Predictions of a model fitted to DFT (not calculations)

According to ML-r²SCAN+rVV10, Rh (111) in contact with ScPO₄ (100) (zircon type) (remark: this method failed a lab check) has a W_sep of 0.84 J/m2.

According to ML-r²SCAN with hybrid band edges, a film of a-Ta₂Zr₂O₉ on SiGe (remark: a learned potential made the glass; this method failed a lab check) has a conduction-band offset (Ta₂Zr₂O₉ minus SiGe) of 1.21 eV.

According to ML-r²SCAN+rVV10, amorphous Ta₀.₈Y₀.₂O₂.₃ (remark: a learned potential made the glass) has an elastic modulus (E) of 94 GPa.

At the ML-r2SCAN level, amorphous SiO2/HfO2 with an oxide layer of 75% Eu and 25% Ce (remark: a learned potential made the glass; this method failed a lab check; the HfO2 is largely crystalline) shows a threshold voltage shift of -0.434 V.

At the ML-r2SCAN level, a-HfO₂ with a largely disordered ZrLu metal gate (remark: a learned potential made the glass; this method failed a lab check) shows a gate electrode EWF of 3.41 eV.

At the ML-r²SCAN+rVV10 level, CdLu₂S₄ thiospinel(211) (from the bulk band edges) shows an ionization energy of 5.88 eV.

At the ML-r2SCAN level, the (20-1) surface of YHf6MoN11 (P1) shows an ionization energy of 4.83 eV.

At the ML-r²SCAN+rVV10 level, Li2CdSnS4 (P-1) shows a modulus of rigidity of 14.3 GPa.

According to ML-r²SCAN+rVV10 with HSE06 band edges, Ni (111) in contact with BeO (101̄0) (wurtzite type) has an electron Schottky barrier of 5.39 eV.

According to ML-RPBE, the (001) surface of Bi12C7 (I4/mcm) has a DFT-RPBE adsorption energy E_ads of H of 0.44 eV.

At the ML-r²SCAN with HSE06's shift level, amorphous SiTiOxNy (Si:Ti = 62:38, O:N = 69:31) (remark: a learned potential made the glass; this method failed a lab check) shows a predicted optical band gap E_g from the Tauc plot of 3.57 eV.

According to ML-r2SCAN, amorphous Co₈₀Ge₃P₁₀Zr₇ (remark: a learned potential made the glass) has a mass density of 8.31 g/cm³.

At the ML-r²SCAN+rVV10 level, Pt(111) on LiTaO3(11−20) (lithium niobate structure) (remark: this method failed a lab check) shows a W_sep of 1.33 J/m2.

At the ML-r²SCAN+rVV10 level, amorphous Ca₂₆Si₇₄ (remark: a learned potential made the glass) shows a formation energy E_f of -0.13 eV/atom.

According to ML-r²SCAN+U, Ni2NbBO6 (Pnma) (at 300 K) has a κ_L (isotopically pure) of 9.7 W/mK.

At the ML-r²SCAN with HSE06 band edges level, YGa6 on GaAs(001) (remark: this method failed a lab check) shows an electron Schottky barrier of 0.36 eV.

According to ML-PBEsol+U, Sc3NbO6 (P321) has an ε_inf of 6.55.

According to ML-r2SCAN, AlN (0001̄) covered by WIr₃ has an interface energy of 2.67 J/m2.

At the ML-r2SCAN level, tetragonal Zn₄NiLa₅ (P4/mmm) shows a predicted band gap E_g of 0.00 eV.

According to ML-r²SCAN with HSE06's shift, amorphous Ge43Sn15Te42 (remark: a learned potential made the glass; this method failed a lab check) has a predicted optical band gap E_g from the Tauc plot of 0.30 eV.

According to an ML model of a dielectric-dependent hybrid + SOC, CaSn0.5Ti0.5O3/NaTaO3 on GdScO3(001) (remark: this method failed a lab check) has a valence-band offset (CaSn₀.₅Ti₀.₅O₃ minus NaTaO₃) of -0.19 eV.

At the ML-r2SCAN level, amorphous Si₀.₇₈Sr₀.₁₉Nb₀.₀₃O₁.₈₂₅ (remark: a learned potential made the glass) shows an energy of formation of -2.99 eV/atom.

At the ML-HSE06 level, monoclinic TiCs₂Te₃(401̄) (C2/m) (from the bulk band edges) shows an ionization energy of 4.28 eV.

At the ML-r²SCAN+rVV10 with HSE06 band edges level, the point defect Mg(Cu) in orthorhombic CuLuSrS₃ (Cmcm) (defect formation energy minimized over growth conditions) (remark: further charges may be stable) shows a midgap formation energy of 0.68 eV.

According to ML-r²SCAN+rVV10, orthorhombic Au₃Cu₃Ti₂Mg₂(012) (Pmmn) has an electron work function of 4.20 eV.

According to ML-HSE06, triclinic C₆H₁₀N₃O₆PCd (P1̄) has a predicted band gap E_g of 4.70 eV.

According to ML-r²SCAN+rVV10, cubic Pt₄CaAs₁₂ (Im3̄) has an incompressibility of 118 GPa.

At the ML-r2SCAN level, triclinic BaS₂O₅ (P1̄) shows an average LTC at 300 K excluding isotope scattering, from r2SCAN Boltzmann transport calculations of 0.98 W/mK.

According to an ML model of a dielectric-dependent hybrid + SOC, the Bi₀.₅La₀.₅InO₃/SrSnS₃ heterojunction (substrate: Ba₀.₅Sr₀.₅Sn₀.₂₅Ti₀.₇₅O₃(001)) (remark: this method failed a lab check) has a valence-band offset (La₀.₅Bi₀.₅InO₃ minus SrSnS₃) of 1.05 eV.

At the ML-r²SCAN+U level, monoclinic LaAcB₂O₆(001) (Pm) shows a γ_surf of 0.87 J/m2.

According to ML-DD-RSH-CAM, the point defect Sn(Sb) in rhombohedral LaSrSbTe (R3m) (remark: further charges may be stable) has a (0/-) defect level above the top of the valence band of 0.30 eV.

According to ML-r²SCAN+U, monoclinic TaTiCuO₅(100) (P2₁) has a γ_surf of 0.61 J/m2.